Predictions of a model fitted to DFT for real and hypothetical materials.

| Crystal | Symmetry | Functional | Result |
|---|---|---|---|
| IrP2O5 | P1, no. 1 | ML-r2SCAN+rVV10 | estimated energy gap including spin-orbit interaction 0.83 eV |
| Bi4S3Se3 | R3m, no. 160 | ML-r2SCAN+rVV10 and r2SCAN | electron polaron effective mass 0.247 m_0 |
| Y4Mg36Zn17Ag2 | P63mc, no. 186 | ML-r²SCAN | atomic volume 19.8 Å³/atom |
| La2Pt4AgSb3 | P-4m2, no. 115 | ML-r²SCAN | optical absorption per unit volume of a small spherical particle in water between 700 and 1350 nm 7.37 μm²/μm³ |